Values estimated by a neural network for possibly hypothetical materials (not first-principles results)

ML-r²SCAN run on a-Si–Nb–La–O–N (27.1 at.% Si, 6.2 at.% Nb, 2.9 at.% La, 43.4 at.% O and 20.4 at.% N) (remark: a learned potential made the glass) finished: static dielectric constant = 9.1